These calculated values have been blurred a little, so none is exact.

Evaluating the (2+/0) transition level above the valence band for the complex formed by aluminum at a substitutional site and interstitial carbon (Al<sub>C</sub>–C<sub>i</sub>) in carbon (Fd-3m) (remark: Al_C–C_i(+2) has rearranged away from the named sites) with approximate r2SCAN gives 0.80 eV.
The approximate r2SCAN number for the vacancy–solute binding energy (positive values indicate attraction) of migration of the Ag<sub>Mo</sub>–Va<sub>Mo</sub> pair in bcc molybdenum is about 0.51 eV.
For reference, the approximate PBE0 (2-/3-) triple acceptor level below the conduction band for the complex formed by a calcium atom occupying a hafnium lattice site and a vacant oxygen site (Ca<sub>Hf</sub>–Va<sub>O</sub>) in monoclinic hafnium oxide (remark: at or just beyond a band edge in HSE06) is 0.42 eV.
For the E<sub>rel</sub> (As site, Al<sub>0.5</sub>Ga<sub>0.5</sub>As atomic layer 2, main interface site = 0) of Al<sub>0.5</sub>Ga<sub>0.5</sub>As on (001) GaAs with P substitution for As at the interface (1.56×10¹⁴ cm⁻²), approximate r2SCAN yields 0.0 eV.
Modelling bromine hopping between interstitial positions in β-gallium oxide (q = -1) (remark: In r2SCAN a form with the displaced host atom further from the guest, or the host further rearranged, lies up to 0.2 eV below the lowest compact form) with approximate r2SCAN, one finds that the migration energy (E<sub>m</sub>) parallel to [0 1 0] is about 1.28 eV.
The 2D migration barrier in the (0 0 1) plane for helium hopping between interstitial positions in hexagonal lanthanum oxide (q = 0) (remark: The lowest form's or the saddle's largest moves, in the smaller cell and then in HSE06, add up to over 0.8 Å, so HSE06's value is less sure), according to approximate r2SCAN, is 1.51 eV.
Method: approximate r2SCAN; property: highest solute-jump saddle-point energy E<sub>sp</sub>; structure: migration of the Ni<sub>Ti</sub>–Va<sub>Ti</sub> pair in C54 titanium disilicide; value: 3.20 eV.
With exchange and correlation described by approximate r2SCAN+rVV10 with HSE06 band edges, the hole Schottky barrier for a FePt(100) contact to BAsO<sub>4</sub>(100) (remark: this method failed a lab check: a barrier's change between two metals on one substrate) is 4.6 eV.
Our approximate r2SCAN estimate of the free energy of solute segregation to grain boundaries for Mn in W at 400 K is about -0.83 eV.
Density functional theory with approximate HSE06 puts the E<sub>b</sub> (neutral defects, positive = bound) for the complex formed by a carbon atom occupying an arsenic lattice site and a silicon atom occupying an aluminum lattice site (C<sub>As</sub>–Si<sub>Al</sub>) in zinc-blende aluminum arsenide at about 2.45 eV.
The entry for Tl in place of Ge or Si at the interface of Ge on Si(001) (0.84×10¹⁴ per cm²) records the approximate r2SCAN dopant segregation energy (interface minus Si bulk) as -0.37 eV.
For C substituting for Ge in the film of an amorphous Ti<sub>0.50</sub>(Si,Ge)0.50 contact on Si<sub>0.5</sub>Ge<sub>0.5</sub> (site 1, 5 Ti and 1 Ge neighbors, sample 13), the electron injection barrier shift at the approximate r2SCAN (Ansatz, on VASP's structure, force limit: 0.1, k points: 4) level of theory is 0.3 eV.
Modelling lithium hopping between interstitial positions in orthorhombic disilicon dinitride oxide (q = +1) with approximate r2SCAN, one finds that the upper bound on the migration barrier in the (1 0 0) plane is about 1.82 eV.
